Estimates for ideal, clean interfaces

| Crystal | Theory | Remark | Ideal work of separation (W_sep) [J/m2] |
|---|---|---|---|
| Pm-3m SrMg(100)/I-4 BPO₄(100) junction | surrogate r2SCAN+rVV10 | this method failed a lab check: work of separation | 1.06 |
| P-3m1 SiTe2(0001) on Cmcm Ta3N5(001) | surrogate r2SCAN+rVV10 | this method failed a lab check: work of separation | 0.78 |
| Pm-3m LaCd(100)/I4₁/amd Sn(110) junction | surrogate r2SCAN+rVV10 | - | 2.22 |
| P63/mmc Tl(0001) on Fm-3m NbN(100) | surrogate r2SCAN+rVV10 | - | 1.09 |
| Fm-3m Co₂FeAl(110)/Pmn2₁ AgCd₂GaS₄(100) junction | surrogate r2SCAN+rVV10 | this method failed a lab check: work of separation | 1.79 |
| Pnma Cr3C2(100) on Fd-3m Ge(110) | surrogate r2SCAN+rVV10 | this method failed a lab check: work of separation | 3.22 |
| Pnma Sr₃SiO(100)/I-42d CuAlS₂(110) junction | surrogate r2SCAN+rVV10 | - | 1.13 |
| P6/mmm YSi₂(10-10)/Pbca ZnSb(001) junction | surrogate r2SCAN+rVV10 | this method failed a lab check: work of separation | 0.86 |
| P4/mbm Ta₃B₂(100)/Fm-3m NiSi₂(110) junction | surrogate r2SCAN+rVV10 | - | 3.52 |
| Pm-3m HoRh(100) on P63mc CdBr2(0001) [4H polytype] | surrogate r2SCAN+rVV10 | this method failed a lab check: work of separation | 1 |
| R3m GeTe(11-20)/Fdd2 Ag₂O₃(010) junction | surrogate r2SCAN+rVV10 | - | 3.06 |
| I4/mmm SrO2(001) on P42/mnm RuIn3(101) | surrogate r2SCAN+rVV10 | - | 1.15 |